Estimates, from a fitted model

# ML-estimated formation enthalpy [eV/at.]; ML-estimated thermal conductivity λ [W/(m K)]; ML-estimated compression modulus [gigapascals]; ML-estimated hardness H [GPa]
SrSnAg2S4: -0.9 0.63 40 1.57
AlCS2: -0.57 7.8 54 4.43
Co2S3O8: -1.3 2.7 38 3.43
VCl: -1.2 4.8 35 2.10
NdBSe3: -1.2 1.3 54 2.78
ErCa: -0.02 30 28 0.480
SrIr2O5: -1.5 5.7 150 7.8
Ag2HfNa2O5Zn: -1.9 1.3 90 4.62